Estimated by a model fitted to DFT

| crystal | case | theory | remark | (1+/0) defect level above the top of the valence band [eV] |
|---|---|---|---|---|
| m-HfO2 | Re_{Hf}-Mg_{Hf} pair | ML-estimated HSE | shallow levels aren't counted | 2.42 |